Estimates, from a fitted model

Columns: ML-estimated Young's modulus E [GPa]; ML-estimated thermal conductivity k [W/(m K)]; ML-estimated shear modulus [GPa]; ML-estimated hardness [HV]
SnZr₁₂ 107, 9.2, 40.1, 378
Cu₂CeSb₂Te₂O₃ 62, 1.11, 24.6, 313
WHgBa₂O₆ 106, 1.62, 40.6, 534
YCB2 265, 36.8, 111, 1284
Yb₇Ni₈Ge₁₀ 117, 14.4, 44.2, 514
barium yttrium oxide 158, 2.62, 63, 730
AuB4Fe2 275, 16.0, 109, 1247
Mn₀.₀₁Ti₀.₉₉B₁.₉₇ 575, 104, 262, 2744